Task: estimate the ML-r²SCAN result for CsRb2VSe3S (Pnma).
Answer: predicted band gap 1.67 eV

Q: What does ML-r2SCAN+rVV10 give for vacancy-ordered layered perovskite Cs₃Bi₂Br₉?
A: The predicted band gap is 2.76 eV.